Estimated by a model fitted to DFT

ML-HSE06 predicts that In on La's site next to interstitial Fe in rhombohedral LaAlO3 in R-3c has an association energy (isolated defects minus complex) for Fermi energy at the valence band edge of 0.56 eV.
ML-predicted HSE06 predicts that nitrogen incorporated on the oxygen sublattice neighboring beryllium incorporated on the zinc sublattice in wurtzite zinc monoxide has an association energy (isolated defects minus complex) for neutral pair from neutral constituents of 0.22 eV.